# Properties predicted by machine learning for real and hypothetical materials (not calculations)

We ran ML-DFT (r2SCAN) on CaAgSi$_{2}$ [#62] and found that its elastic stiffness C13 is 45 GPa.
We ran ML-DFT (r2SCAN) on ScAgCd$_{4}$ [#191] and found that its elastic stiffness C13 is 43 GPa.
We ran ML-DFT (r2SCAN) on FeTc$_{3}$BiAu$_{2}$ [#160] and found that its elastic stiffness C13 is 107 GPa.
We ran ML-DFT (r2SCAN) on CaAu3Ge [P4/nmm] and found that its elastic stiffness C13 is 81 GPa.
When ISr$_{2}$F [#19] is calculated with ML-r2SCAN+rVV10, the elastic stiffness C13 is 17 GPa.
When Sr3Zn5Ga4NiIr [I4/mmm] is calculated with ML-DFT (r2SCAN), the elastic stiffness C13 is 47 GPa.
We ran ML-r2SCAN+U on Mn$_{2}$HfO$_{6}$ [#60] and found that its elastic stiffness C13 is 163 GPa.
When Ba$_{3}$Ga$_{2}$(PO$_{4}$)$_{4}$ [#14] is calculated with ML-DFT (r2SCAN), the elastic stiffness C13 is 47 GPa.
When ZrSnTe$_{4}$ [#10] is calculated with ML-r2SCAN+rVV10, the elastic stiffness C13 is 15 GPa.
When Ga$_{2}$Cu$_{2}$Ni$_{5}$AsIr [#123] is calculated with ML-DFT (r2SCAN), the elastic stiffness C13 is 174 GPa.
When NH4FMgK3O7P2 [P21/m] is calculated with ML-r2SCAN+rVV10, the elastic stiffness C13 is 29 GPa.
We ran ML-r2SCAN+rVV10 on SrMg$_{12}$Ga$_{9}$Bi$_{17}$ [#71] and found that its elastic stiffness C13 is 29 GPa.
When RbYP$_{2}$S$_{7}$ [#5] is calculated with ML-r2SCAN+rVV10 and HSE06, the elastic stiffness C13 is 12 GPa.
We ran ML-DFT (r2SCAN) on YRhIrGa [#119] and found that its elastic stiffness C13 is 133 GPa.
We ran ML-DFT (r2SCAN) on AgYO$_{2}$ [#194] and found that its elastic stiffness C13 is 77 GPa.
When Ba$_{2}$ZrZn$_{2}$ [#12] is calculated with ML-DFT (r2SCAN), the elastic stiffness C13 is 17 GPa.
We ran ML-DFT (r2SCAN) on Mg9ZnIn2 [P4/mmm] and found that its elastic stiffness C13 is 32 GPa.
We ran ML-DFT (r2SCAN) on La$_{2}$Mg$_{2}$Zn$_{2}$GaCo [#174] and found that its elastic stiffness C13 is 39 GPa.
We ran ML-DFT (r2SCAN) on VBiO$_{3}$ [#62] and found that its elastic stiffness C13 is 133 GPa.
When Li$_{4}$Y$_{3}$Mo$_{4}$ [#156] is calculated with ML-DFT (r2SCAN), the elastic stiffness C13 is 25 GPa.
We ran ML-DFT (r2SCAN) on Au$_{2}$GaGe [#160] and found that its elastic stiffness C13 is 79 GPa.
When Mn14Ga2FeNi5 [P3m1] is calculated with ML-DFT (r2SCAN), the elastic stiffness C13 is 42 GPa.
When Ca$_{2}$HfOS$_{3}$ [#71] is calculated with ML-DFT (r2SCAN), the elastic stiffness C13 is 45 GPa.
When Be9Cd3Ru3Se2O22 [C2/c] is calculated with ML-DFT (r2SCAN), the elastic stiffness C13 is 94 GPa.